Estimated by a model fitted to DFT

Compound & Symmetry & Case & Functional & Result \\
\hline
wurtzite ZnO & - & Se substituting for O next to a V_Zn vacancy & ML-estimated HSE06 & binding energy (positive if they attract) (Fermi level at the valence band's top) 4.16 eV \\
monoclinic HfO2 & - & In_Hf-V_Hf complex & ML-HSE06 & binding energy of the complex formed via In_Hf(-1) + v_Hf(-4) → In_Hf–v_Hf(-5) -0.66 eV \\
diamond-cubic Ge & Fd-3m & nearest-neighbor pair of an extra, interstitial nickel atom and an extra, interstitial hydrogen atom & ML-estimated HSE06 & binding energy (positive if they attract) (H_i(-1) + Ni_i(0) → H_i–Ni_i(-1)) 0.58 eV \\
monoclinic ZrO2 & - & complex of substitutional Cl on the O site and a single Nb atom replacing Zr at nearest-neighbour separation & estimated HSE06 & association energy for Cl_O(0) + Nb_Zr(-1) → Cl_O–Nb_Zr(-1) 0.57 eV \\
2H-MoS2 & - & Al on Mo's site next to N on S's site & ML-estimated HSE06 & binding energy associated with Al_Mo(-2) + N_S(-1) → Al_Mo–N_S(-3) -0.59 eV \\
silicon & - & Te_Si-Li_i pair & ML-estimated HSE06 & neutral binding energy 0.43 eV \\
zinc-blende SiGe & F-43m & Be_i-F_i complex, an ordered alloy & ML-HSE06 & E_B (neutral) 1.02 eV \\
beta-Ga2O3 & C2/m & La on the Ga sublattice directly beside substitutional N on the O site & estimated HSE06 & complex binding energy for total charge +1 -0.06 eV \\
zinc-blende GaAs & - & W at a site normally held by Ga next to Ga at a site normally held by As & ML-predicted HSE06 & complex binding energy for total charge -1 1.58 eV \\
α-Al2O3 & - & substitutional P on the Al site immediately neighbouring Mg at a site normally held by Al & ML-estimated HSE06 & binding energy in the neutral charge state 4.45 eV \\
wurtzite GaN & P63mc & Mn-on-Ga substitution next to La at a site normally held by Ga & estimated HSE06 & binding energy when E_F lies at the valence band's top 0.18 eV \\
zinc-blende GaSb & - & nearest-neighbor pair of the Ga vacancy and K in place of one Ga atom & surrogate HSE06 & reaction energy gain for K_Ga(-1) + v_Ga(-1) → K_Ga–v_Ga(-2) 0.9 eV \\
rutile (titania) & - & Li-on-Ti substitution paired with vanadium at an interstitial site & ML-predicted HSE06 hybrid DFT & E$_{bind}$ for neutral pair from neutral constituents (positive = bound) 6.94 eV \\
bixbyite In2O3 & - & Ca_In-In_i complex & ML-HSE06 & reaction energy gain for Ca_In(-1) + In_i(+3) → Ca_In–In_i(+2) 2.25 eV \\
rock-salt MgO & - & 1NN complex of the Sb-on-Mg substitution with substitutional Li on the Mg site & surrogate HSE06 & stabilization energy of the pair in Li_Mg(-1) + Sb_Mg(+1) → Li_Mg–Sb_Mg(0) 0.59 eV \\
4H-SiC & - & Cd at a site normally held by C and Ge occupying one Si site side by side & estimated HSE06 & binding energy (Fermi level at the conduction band's bottom) -0.08 eV \\